| formula | space group | case | method | remark | result |
|---|---|---|---|---|---|
| CrB deposited on AlGaN₂(0001) | - | - | ML-r2SCAN with HSE06 band edges | this method failed a lab check | n-type Schottky barrier height 1.83 eV |
| zirconium silicon niobium oxide glass (Si/(Zr+Si+Nb) = 0.31, Nb/(Zr+Si+Nb) = 0.11) | - | - | ML-r2SCAN+rVV10 | a learned potential made the glass | ΔEf -3.32 eV atom⁻¹ |
| HfN(100)–BiOBr monolayer interface | - | - | ML-r2SCAN+rVV10 with HSE06 band edges | this method failed a lab check | n-type Schottky barrier height -0.89 eV |
| tetragonal Cu1 S2 Zn1 | I4̄2d, no. 122 | (110) facet | ML-r2SCAN | - | surface formation energy 0.57 J m⁻² |
| monoclinic I4 La1 Na1 | P2/c, no. 13 | (110) facet | ML-r2SCAN+rVV10 | - | surface formation energy 0.18 J m⁻² |
| cubic Cl6 Cs2 Pa1 | Fm3̄m, no. 225 | (100) facet | ML-r2SCAN | - | adsorption energy of OOH calculated with the r²SCAN functional 3.47 eV |
| ScRh3 on ZnSe(001) | - | - | ML-r2SCAN with HSE06 band edges | this method failed a lab check | n-type Schottky barrier height 0.81 eV |
| tetragonal B26 Fr3 H32 Rb3 | I422, no. 97 | - | ML-HSE06 | - | electronic contribution to the dielectric constant 2.53 |
| Y2BiInS6 | Ibca | - | ML-r2SCAN | - | bulk modulus 67 GPa |
| triclinic Bi1 Mo2 O6 Sr1 | P1, no. 1 | - | ML-r2SCAN+U | - | effective mass of electrons 2.04 m₀ |
| trigonal Fr2 O12 Te3 Ti1 | P3c1, no. 158 | (022̄1) facet | ML-r2SCAN | - | ionization potential 5.66 eV |
| MgSc2Se4 | R-3m | Sm on Mg's site, in the growth that favours it most | ML-r2SCAN+rVV10 with HSE06 band edges | further charges may be stable | formation energy ΔEf with the Fermi level at the center of the bandgap 0.00 eV |
| orthorhombic Fe2 O5 | Imm2, no. 44 | absolute temperature 300 K | ML-r2SCAN+U | - | lattice thermal conductivity κ_pure of isotopically pure material 7.3 W/mK |
| YCuNiS4 | Pc | Ni migration by the interstitial mechanism, charge: 2, path: the easiest | ML-HSE06 on a learned potential's paths | - | migration barrier 0.60 eV |
| tetragonal Mo1 N1 Ti1 | P4/nmm, no. 129 | - | ML-r2SCAN, quasi-harmonic to first order | - | r²SCAN orientation-averaged coefficient of linear thermal expansion at 300 K 6.0 ×10⁻⁶ K⁻¹ |
| SrY2Au9 | R-3m | (11-26) surface | ML-r2SCAN | - | E_vac − EF 3.89 eV |
| ZrGeTe4 | P2/m | - | ML-PBEsol+SOC | - | room-temperature resistivity 74 μΩ·cm |
| Y9In5Ag2Sn6 | P4/mmm | - | ML-r2SCAN | - | intraband plasma frequency 2.99 eV |
| Y2InS | P4/nmm | - | ML-r2SCAN | - | ΔHf -1.36 eV atom⁻¹ |
| Al0.3125Ga0.6875As0.5625P0.4375/In0.25Al0.75P on Al0.8125Ga0.1875P(110) | - | - | ML-HSE06+SOC | this method failed a lab check | barrier height for holes going from the first layer to the second layer 0.55 eV |
| tetragonal Au5 Ga3 In1 Ni1 Pr8 | P4̄, no. 81 | - | ML-r2SCAN | - | ΔHf -0.73 eV atom⁻¹ |
| trigonal N1 Zr2 | P3̄1m, no. 162 | (101̄2) facet | ML-r2SCAN | - | surface formation energy 2.14 J m⁻² |
| monoclinic Ga3 In1 O6 | P2₁/c, no. 14 | - | ML-r2SCAN | - | high-frequency dielectric constant ε∞ (r2SCAN) 3.97 |
| orthorhombic Bi2 Cs1 Cu1 S4 | Cmc2₁, no. 36 | - | ML-DD-r2SCANH with spin-orbit coupling | - | estimated E_gap 1.11 eV |
| monoclinic Li1 O6 Sb1 Se1 | Pm, no. 6 | - | ML-r2SCAN | - | rigidity modulus 74 GPa |
| hexagonal S2 Ti1 | P6₃mc, no. 186 | - | ML-r2SCAN and r2SCAN+rVV10 | - | electronic contribution to the dielectric constant 14.3 |
| tetragonal Br2 Na4 O1 | I4/mmm, no. 139 | (001) facet | ML-r2SCAN+D4 | - | surface formation energy 0.19 J m⁻² |
| SrAl2O4 | P21/m | O migration by the vacancy mechanism, charge: -2, path: the easiest | ML-HSE06 on a learned potential's paths | - | migration barrier 0.98 eV |
| rhombohedral In1 Ni3 O6 Rh1 | R3̄c, no. 167 | absolute temperature 300 K | ML-r2SCAN | - | lattice thermal conductivity κ_pure of isotopically pure material 7.5 W/mK |
| La4CO3 | Cmmm | - | ML-r2SCAN | - | room-temperature resistivity 26.6 μΩ·cm |
| Na5Ta12N20 | C2/m | (51-3) surface | ML-r2SCAN | - | surface formation energy 1.04 J m⁻² |
| ZrF4 | P42/m | - | ML-r2SCAN | - | ε(0) 10.9 |